Estimated by a model fitted to DFT

{"formula": "Pm-3m SrHg(100) on P6/mmm LaGa2(10-11)", "xc": "ML-r²SCAN+rVV10", "work of separation [J m-2]": 1.7}
{"formula": "P4/nmm SrTiN2(001) on P42/nmc HgI2(001)", "xc": "ML-r²SCAN+rVV10", "work of separation [J m-2]": 0.5}
{"formula": "P-4m2 AlGaAs2(100) [zincblende (110)] on P4/nmm BiOCl(001)", "xc": "ML-r²SCAN+rVV10", "work of separation [J m-2]": 0.3}
{"formula": "cubic NbO(100)/monoclinic Pt₆Si₅(001)", "xc": "ML-r²SCAN+rVV10", "work of separation [J m-2]": 3.8}
{"formula": "P63/mmc Hf2S(10-12) on I-42d MgSiAs2(110)", "xc": "ML-r²SCAN+rVV10", "remark": "this method failed a lab check: work of separation", "work of separation [J m-2]": 2.6}
{"formula": "hexagonal Hf(101̄1)/hexagonal LaSeF(101̄2)", "xc": "ML-r²SCAN+rVV10", "remark": "this method failed a lab check: work of separation", "work of separation [J m-2]": 1.9}
{"formula": "cubic Pb(111)/orthorhombic BaCO₃(001)", "xc": "ML-r²SCAN+rVV10", "remark": "this method failed a lab check: work of separation", "work of separation [J m-2]": 0.3}
{"formula": "monoclinic Ni₃Sn₄(001)/tetragonal BaNb₇O₉(001)", "xc": "ML-r²SCAN+rVV10", "work of separation [J m-2]": 1}
{"formula": "cubic Au(100)/orthorhombic CaZrO₃(010)", "xc": "ML-r²SCAN+rVV10", "remark": "this method failed a lab check: work of separation", "work of separation [J m-2]": 1}
{"formula": "cubic ScPd₃(111)/monoclinic MoO₂(101̄)", "xc": "ML-r²SCAN+rVV10", "work of separation [J m-2]": 2.2}
{"formula": "hexagonal ScB₂(0001)/cubic LuS(100)", "xc": "ML-r²SCAN+rVV10", "work of separation [J m-2]": 3.6}
{"formula": "orthorhombic Sr₃As₄(110)/tetragonal AuI(001)", "xc": "ML-r²SCAN+rVV10", "work of separation [J m-2]": 0.3}